Machine-learning estimates (not first-principles results)

[ML-r²SCAN+rVV10] KBaP [P4/mnc], at a temperature of 300 K: isotopically pure lattice thermal conductivity = 1.34 W/(m K)